{"compound": "AlNa2Zn2", "space_group": "Immm", "method": "ML-r2SCAN", "shear modulus of elasticity [GPa]": 19.7}
{"compound": "CdFeO3", "space_group": "Pnma", "method": "ML-r2SCAN", "shear modulus of elasticity [GPa]": 74}